Surrogate-model predictions

When As_i carrying total charge -1 in SiC in P63mc (4H) is calculated with surrogate HSE06, the activation energy for migration is 1.96 eV.
When the F interstitial directly beside the Ni_i defect in monoclinic HfO2 is calculated with ML-predicted HSE06, the defect-pair binding energy for F_i(-1) + Ni_i(0) → F_i–Ni_i(-1) is 0.41 eV.
When Zn on Ga's site next to interstitial vanadium (V, which isn't a vacancy) in beta-Ga2O3 in C2/m is calculated with estimated hybrid DFT (HSE06), the binding energy (positive if they attract) (Zn_Ga(-1) + vanadium_i(+1) → Zn_Ga–vanadium_i(0)) is 0.73 eV.
When the Se interstitial in charge state 0 in Al2O3 (corundum) is calculated with estimated r2SCAN, the migration enthalpy is 1.44 eV.
When one Li atom in an interstitial position next to an extra C atom between lattice sites in c-Si is calculated with ML-predicted HSE06, the pair binding energy (C_i(0) + Li_i(+1) → C_i–Li_i(+1)) is 0.71 eV.
We ran ML-estimated HSE06 on the nearest-neighbour configuration of the P_B substitutional defect and the C-on-B substitution in bulk hexagonal BN and found that its binding energy (positive if they attract) (C_B(0) + P_B(0) → C_B–P_B(0)) is 0.52 eV.
We ran ML-predicted HSE06 on the Zn_Al-Zr_Al complex in wurtzite AlN and found that its binding energy of the +1 complex is 0.16 eV.
We ran ML-HSE06 on Se migration by the interstitial mechanism in TiO2 in P42/mnm (rutile, charge 0) and found that its energy barrier for diffusion (excluding formation) is 1.09 eV.
When the C_O-Li_Mg pair in rock-salt MgO is calculated with estimated HSE06, the charge-conserving binding energy for C_O(+6) + Li_Mg(-1) → C_O–Li_Mg(+5) is 3.56 eV.
When Be on Zr's site next to Ti on Zr's site in HfZrO4 in Pc (an ordered alloy) is calculated with estimated HSE06 (remark: shallow levels aren't counted), the +1/0 level relative to the VBM is 0.85 eV.
We ran ML-predicted HSE06 on substitutional Re on the Ga sublattice next to a Be_i interstitial in wurtzite GaN and found that its pair binding energy at total charge 0 is 1.98 eV.
We ran ML-HSE06 on a nearest-neighbor pair of zinc on the gallium site and fluorine on the arsenic site in zinc-blende GaAs and found that its equilibrium binding energy at the conduction band's bottom is 0.39 eV.
We ran ML-estimated HSE06 on the H_i defect adjacent to S substituting for Si in zinc-blende SiGe (an ordered alloy) (remark: shallow levels aren't counted) and found that its 0/-1 charge-state transition energy above the VBM is 1.01 eV.
We ran estimated HSE06 on substitutional Sn on the Zn site and substitutional Na on the Zn site on neighbouring sites in zinc-blende ZnS (remark: shallow levels aren't counted) and found that its position of the +1/-1 level above the VBM is 2.34 eV.
When the -6 state of substitutional Zn on the Zr sublattice diffusing with a Zr vacancy in monoclinic ZrO2 is calculated with ML-HSE06, the migration barrier is 2.32 eV.
When Li on the Mo site beside F substituting for S in molybdenite (MoS2) in P63/mmc is calculated with ML-predicted HSE06, the complex binding energy, F_S(+1) + Li_Mo(-1) → F_S–Li_Mo(0) is 2.05 eV.